Estimates, from a fitted model

# ML-estimated band gap [eV]; ML-estimated indentation hardness [GPa]; ML-estimated formation energy [eV/atom]; ML-estimated atomic volume [Å^3]; ML-estimated thermal conductivity k [W/(m K)]
OZn4Te3, 1.41, 2.12, -0.79, 23, 2.68
Ba0.4Pt0.6S3, 1.67, 2.51, -0.68, 23, 2.63
ZnB2O4, 6.36, 14.0, -2.52, 8.7, 13.6
B4OsSi4, 1.63, 20.4, -0.25, 11.0, 22.0
CsTb9Hg4Se18, 1.51, 2.04, -1.61, 28, 0.88
ScDy2TaO7, 4.37, 10.0, -3.72, 12.7, 1.18
Al2GeS, 1.80, 4.89, -0.56, 22, 9.7
Be(IO3)2, 4.22, 3.24, -0.90, 14.1, 1.91
RbLiTe, 3.01, 0.87, -1.22, 32, 1.32
AgBTe2, 2.11, 3.36, 0.05, 24, 2.02
Zn3In3Sn2Bi3O14, 2.63, 5.6, -1.63, 13.6, 1.61
Rb4NdDy3Se8, 2.92, 1.61, -1.96, 31, 1.61
MgLi3Zr2P5O19, 6.00, 7.3, -2.92, 12.4, 2.70
Ag1.94Cs0.06PdO2, 0.31, 2.07, -0.37, 13.8, 2.07
K2NaTmBr6, 5.29, 0.467, -2.09, 33, 0.69
Ba3Sn0.2Bi2.8Se8, 0.88, 1.15, -1.18, 31, 0.52
RbCd0.2Co0.8Cl3, 3.36, 1.13, -1.62, 26, 0.91
CuIn0.7Ga0.3S2, 1.68, 3.08, -0.65, 20, 3.31
Al2Ag2Bi2Se3Cl8, 1.99, 0.98, -1.05, 27, 0.397
Al0.96Ga0.04P0.56Sb0.44, 1.73, 5.6, -0.50, 24, 11.9
CsGdGeSe4, 2.45, 1.87, -1.32, 31, 0.79
ReC2O2F2, 2.59, 3.12, -1.23, 15.6, 3.11
In0.84Ga0.16N, 1.21, 8.6, -0.17, 14.7, 28.3
Pr3Tm3Al6In4O24, 4.59, 10.5, -3.23, 12.1, 3.04